ML-r2SCAN predicts that a crystalline Cu$_3$MoC$_4$ electrode on a-HfO$_2$ (remark: a learned potential made the glass; this method failed a lab check) has a metal gate effective work function of 4.2 eV. ML-r²SCAN+U predicts that CuRu$_2$O$_6$ [#71] has a bulk modulus B of 211 GPa. ML-r²SCAN+rVV10 predicts that two-layer VNi$_2$Te$_3$ (remark: this method failed a lab check) has a work of separation of 0.36 J m⁻². ML-r²SCAN+rVV10 predicts that glassy In$_2$O$_3$-ZnO-Ga$_2$O$_3$ (27.4 mol% In$_2$O$_3$ and 20.7 mol% Ga$_2$O$_3$, balance ZnO) (remark: a learned potential made the glass) has a ΔE$_f$ of -1.8 eV per atom. ML-r2SCAN gives SrAl$_5$Fe$_2$Ag$_7$ [#65] a predicted energy gap of 0.0 eV. ML-r2SCAN gives a dilute P solute in Ta [Im-3m] a solution enthalpy referenced to the pure solute element of -0.7 eV. ML-r2SCAN predicts that the (11$\bar{2}$3) surface plane of Ga$_2$WNi$_3$ [#166] has a surface energy γ of 1.9 J m⁻². ML-r2SCAN predicts that ordered SrSi$_{0.25}$Ge$_{0.75}$Ag$_2$Se$_4$ [#1] has an enthalpy of formation of -0.8 eV per atom.